ML estimates for possibly hypothetical materials (not calculations)

ML-DFT (r2SCAN) gives Hf₃Co₂Au₃ in #189 an rms Fermi velocity ⟨v_F²⟩^(1/2) of 3.46 ×10⁵ m/s.
ML-DFT (r2SCAN) gives Cr₂TiSe₄ in #12 an rms Fermi velocity ⟨v_F²⟩^(1/2) of 1.83 ×10⁵ m/s.
ML-DFT (r2SCAN) gives La₂Al₈CoGeRh₂ in #111 an rms Fermi velocity ⟨v_F²⟩^(1/2) of 4.37 ×10⁵ m/s.
ML-DFT (r2SCAN) gives La₄Zn₂GaIn in #166 an rms Fermi velocity ⟨v_F²⟩^(1/2) of 2.65 ×10⁵ m/s.